Output of a DFT surrogate for real and hypothetical materials (not first-principles results)

formula & symmetry & system & theory & result \\
\hline
trigonal Co$_2$Al$_4$O$_9$ & No. 165 & temperature: 300 & ML-r2SCAN & κ$_L$ (avg., isotopically pure, 300 K, r2SCAN-BTE) 33 W/(m·K) \\
orthorhombic Ba$_3$La$_2$Sb$_4$ & No. 33 & 300 K & ML-r2SCAN & lattice contribution to thermal conductivity in the isotopically pure limit 0.92 W/(m·K) \\